Within an ML model of a dielectric-dependent hybrid + SOC, the β-(Al$_x$Ga$_{1-x}$)$_2$O$_3$ (x = 0.625)/β-Al$_{1.25}$In$_{0.25}$Ga$_{0.5}$O$_3$ heterojunction, pseudomorphic on β-Al$_{0.25}$Ga$_{1.75}$O$_3$(010) (remark: this method failed a lab check) is found to have a hole barrier from the first layer into the second of 0.08 eV. Within an ML model of a dielectric-dependent hybrid + SOC, the SrHfO$_3$/PbZr$_x$Sn$_{1-x}$O$_3$ (x = 0.25) heterojunction, pseudomorphic on KTaO$_3$(001) (remark: this method failed a lab check) is found to have a hole barrier from the first layer into the second of -0.95 eV. the NaNbO$_3$/Y$_x$Bi$_{1-x}$ScO$_3$ (x = 0.5) heterojunction, pseudomorphic on Sr$_{0.5}$Pb$_{0.5}$TiO$_3$(001) was studied in an ML model of a dielectric-dependent hybrid + SOC (remark: this method failed a lab check), where its hole barrier from the first layer into the second equals -1.00 eV. Within an ML model of a dielectric-dependent hybrid + SOC, the SrZr$_x$Ti$_{1-x}$O$_3$ (x = 0.5)/CaHf$_x$Sn$_{1-x}$O$_3$ (x = 0.5) heterojunction, pseudomorphic on BiInO$_3$(001) (remark: this method failed a lab check) is found to have a hole barrier from the first layer into the second of 0.50 eV.